Surrogate-model predictions

monoclinic HfO2 [P21/c], Nb_Hf substitutional defect and substitutional Se on the O site side by side
functional: estimated HSE06
remark: shallow levels aren't counted
energy of the +5/+3 transition below the conduction band bottom: 4.73 eV

tetragonal rutile SnO2, In substituting for Sn adjacent to an extra Cr atom between lattice sites
functional: ML-HSE06
remark: shallow levels aren't counted
thermodynamic +1/0 level above the valence band: 2.75 eV